These calculated values have been blurred a little, so none is exact

* hafnium oxide in Pca21, No. 29, O monovacancy adjacent to an Al atom occupying a Hf lattice site: approximate DFT-HSE06 (+/0) charge transition level above the VBM 3.94 eV
* 4H-silicon carbide, Mg atom occupying a Si lattice site adjacent to a Cl atom occupying a C lattice site: approximate DFT-HSE06 (0/−) charge transition level above the VBM 2.84 eV
* hafnium silicate in I41/amd, No. 141, H at an interstitial site adjacent to a B atom occupying a Si lattice site: approximate DFT-HSE06 (0/2−) charge transition level above the VBM 5.8 eV
* HZO in Pc, No. 7, Mg atom occupying a Hf lattice site adjacent to a La atom occupying a Hf lattice site, ordered alloy phase: approximate DFT-HSE06 (0/−) charge transition level above the VBM 0.76 eV
* wurtzite GaN in P63mc, vacancy of Ga next to a vacancy of N: approximate DFT-HSE06 (0/−) charge transition level above the VBM 1.34 eV
* carbon in Fd-3m, No. 227, interstitial C adjacent to Sn on a lattice site: approximate DFT-HSE06 (remark: Sn_C–C_i(0) may not be converged; Sn_C–C_i(-1) may not be converged) (0/−) charge transition level above the VBM 3.26 eV
* gallium phosphide, P monovacancy: approximate DFT-HSE06 (remark: v_P(-3) can rearrange into a lower defect; v_P can rearrange into a lower defect; a lower state of v_P(-3) may be missing) (−/3−) charge transition level above the VBM 1.87 eV
* theta-alumina, Hf atom occupying an Al lattice site adjacent to a F atom occupying an O lattice site: approximate DFT-HSE06 (2+/0) charge transition level above the VBM 4.88 eV
* wurtzite ZnO in P63mc, Na on Zn's site next to a vacancy of O: approximate DFT-HSE06 (+/−) charge transition level above the VBM 2.39 eV
* alpha-quartz germanium dioxide in P3121, No. 152, Y atom occupying a Ge lattice site adjacent to an Y atom occupying a Ge lattice site: approximate DFT-HSE06 (remark: Y_Ge–Y_Ge(-2) has rearranged away from the named sites) (0/2−) charge transition level above the VBM 2.8 eV
* alpha-beryllium oxide, O monovacancy adjacent to an O monovacancy: approximate DFT-HSE06 (−/2−) charge transition level above the VBM 7.75 eV
* wurtzite AlN in P63mc, Ca on Al's site next to Ca on Al's site: approximate DFT-HSE06 (+/0) charge transition level above the VBM 0.28 eV
* silicon, Bi on a lattice site adjacent to Bi on a lattice site: approximate DFT-HSE06 (2+/+) charge transition level above the VBM 0.89 eV
* cuprite (cuprous oxide), Cu monovacancy adjacent to a Cu monovacancy: approximate DFT-HSE06 (remark: the host may rearrange around v_Cu–v_Cu(-1)) (0/−) charge transition level above the VBM 0.48 eV
* monoclinic ZrO2 in P21/c, vacancy of O next to interstitial H: approximate DFT-HSE06 (remark: the atom fills the vacancy) (+/0) charge transition level above the VBM 4.95 eV
* β-gallium oxide in C2/m, No. 12, Zr atom occupying a Ga lattice site adjacent to a N atom occupying an O lattice site: approximate DFT-HSE06 (+/0) charge transition level above the VBM 1.28 eV
* beta-silicon nitride, Ti atom occupying a Si lattice site adjacent to a Si antisite on the N site: approximate DFT-HSE06 (2+/+) charge transition level above the VBM 1.38 eV
* alpha-quartz silica, Zr atom occupying a Si lattice site adjacent to a S atom occupying an O lattice site: approximate DFT-HSE06 (+/0) charge transition level above the VBM 2.15 eV
* molybdenite (molybdenum disulfide) in P63/mmc, No. 194, N atom occupying a S lattice site: approximate DFT-HSE06 (0/−) charge transition level above the VBM -0.12 eV
* rhombohedral perovskite lanthanum aluminate, Al monovacancy adjacent to a Ca atom occupying a La lattice site: approximate DFT-HSE06 (remark: the host may rearrange around Ca_La–v_Al(+1); a lower state of Ca_La–v_Al(+1) may be missing; the host may rearrange around Ca_La–v_Al(0)) (+/0) charge transition level above the VBM 0.74 eV
* c-boron nitride, Mg atom occupying a B lattice site adjacent to a C atom occupying a B lattice site: approximate DFT-HSE06 (+/0) charge transition level above the VBM 0.39 eV
* zinc-blende SiGe in F-43m, No. 216, H at an interstitial site adjacent to a Si monovacancy, ordered alloy phase: approximate DFT-HSE06 (2−/3−) charge transition level above the VBM 1.45 eV
* germanium, Li at an interstitial site adjacent to C on a lattice site: approximate DFT-HSE06 (remark: the host may rearrange around C_Ge–Li_i(-1); at or just beyond a band edge in HSE06) (+/−) charge transition level above the VBM 0.48 eV
* bixbyite indium oxide in Ia-3, No. 206, In monovacancy adjacent to a Ga atom occupying an In lattice site: approximate DFT-HSE06 (0/−) charge transition level above the VBM 2.3 eV